Estimated by a model fitted to DFT

{"compound": "HfO2", "space_group": "Pca21", "system": "As on O's site next to Zr on Hf's site", "method": "ML-HSE06", "binding energy of the -1 complex [eV]": 0.07}